These calculated values have been blurred a little, so none is exact

Task: estimate the approximate HSE06 result for the nearest-neighbour configuration of a single H interstitial and N on the O sublattice in rutile SnO2.
Answer: pair binding energy at total charge +2 -0.31 eV

Q: What does approximate HSE06 give for Mg on In's site next to Mo on In's site in c-In2O3?
A: The complex binding energy, Mg_In(-1) + Mo_In(+2) → Mg_In–Mo_In(+1) is 0.98 eV.

Task: estimate the approximate HSE06 result for a single C atom replacing N as a nearest neighbour of Al occupying one B site in bulk hexagonal BN.
Answer: binding energy (attraction positive) for Al_B(0) + C_N(-1) → Al_B–C_N(-1) 0.03 eV

Q: What does approximate HSE06 give for substitutional Cl on the O site in the first coordination shell of the Zr_Al substitutional defect in α-Al2O3?
A: The complex binding energy for total charge +1 is 0.23 eV.

Task: estimate the approximate HSE06 result for the Si-on-Hf substitution and La substituting for Hf side by side in hafnon, HfSiO4.
Answer: binding energy associated with La_Hf(-1) + Si_Hf(-2) → La_Hf–Si_Hf(-3) -0.35 eV

Q: What does approximate HSE06 give for a vacancy of Ca next to interstitial H in fluorite CaF2 (remark: v_Ca–H_i(-3) may not be converged)?
A: The pair binding energy at total charge -3 is -0.29 eV.

Q: What does approximate HSE06 give for a vacancy of Ga next to interstitial H in wurtzite GaN?
A: The binding energy with the Fermi level at mid-gap is 3.7 eV.

Q: What does approximate HSE06 give for Hf on Ge's site next to Y on Ge's site in alpha-quartz GeO2 (remark: Hf_Ge–Y_Ge(0) is lower with its parts further apart; Y_Ge can rearrange into a lower defect)?
A: The reaction energy gain for Hf_Ge(0) + Y_Ge(0) → Hf_Ge–Y_Ge(0) is 0.03 eV.

Q: What does approximate HSE06 give for Zr at a site normally held by Al adjacent to one C atom in place of a host N atom in wurtzite AlN (P63mc) (remark: C_N–Zr_Al(+4) may not be converged)?
A: The binding energy (positive if they attract) (C_N(+3) + Zr_Al(+1) → C_N–Zr_Al(+4)) is -0.88 eV.

Q: What does approximate HSE06 give for the Pt-on-Si substitution as a nearest neighbour of the As_Si substitutional defect in diamond cubic Si?
A: The energy released by the reaction As_Si(+1) + Pt_Si(-1) + e⁻ → As_Si–Pt_Si(-1) is 0.9 eV.

Task: estimate the approximate HSE06 result for Zr at a site normally held by Y adjacent to the Ge_Y substitutional defect in cubic Y2O3 (Ia-3).
Answer: equilibrium binding energy at mid-gap -0.17 eV

Q: What does approximate HSE06 give for a Sn atom occupying an In site next to interstitial O in InGaZnO4 (P2/m) (an ordered alloy) (remark: Sn_In–O_i(-1) is lower with its parts further apart)?
A: The association energy for Sn_In(+1) + O_i(-2) → Sn_In–O_i(-1) is -0.11 eV.

Q: What does approximate HSE06 give for Sn substituting for C paired with a vacant C site in diamond (C)?
A: The energy gain upon Sn_C(0) + v_C(0) → Sn_C–v_C(0) is 9.66 eV.

Task: estimate the approximate HSE06 result for a complex of a W_Hf substitution and a V_Hf vacancy in monoclinic HfO2 (P21/c) (remark: W_Hf–v_Hf can rearrange into a lower defect; v_Hf(-4) may not be converged).
Answer: binding energy (positive if they attract) (W_Hf(+1) + v_Hf(-4) → W_Hf–v_Hf(-3)) 1.26 eV

Q: What does approximate HSE06 give for O at a site normally held by N directly beside an empty N lattice site in β-Si3N4 (remark: the host may rearrange around O_N–v_N(-3); the host may rearrange around O_N(-1))?
A: The pair binding energy at total charge -3 is 0.55 eV.

Q: What does approximate HSE06 give for a complex of carbon at an oxygen site and hafnium on the gallium site in monoclinic Ga2O3 (remark: C_O–Hf_Ga(+5) may not be converged; the host may rearrange around C_O–Hf_Ga(+5); C_O(+5) may not be converged)?
A: The binding energy when E_F lies at the host's own trapped hole's level is -2.17 eV.

Q: What does approximate HSE06 give for the N-on-O substitution and N on the O sublattice on neighbouring sites in cubic Sc2O3 (Ia-3)?
A: The Fermi-level-dependent binding energy at mid-gap is 0.74 eV.

Q: What does approximate HSE06 give for a nearest-neighbor pair of a V_Mg vacancy and substitutional fluorine on the oxygen sublattice in B1 MgO?
A: The pair binding energy for a Fermi level at the valence band's top is 0.4 eV.

Task: estimate the approximate HSE06 result for Ti replacing a Hf atom paired with a H atom at an interstitial site in Hf0.5Zr0.5O2 in hafnia's polar orthorhombic form, with Hf and Zr in alternate (001) planes.
Answer: energy released by the reaction Ti_Hf(-1) + H_i(+1) → Ti_Hf–H_i(0) 0.56 eV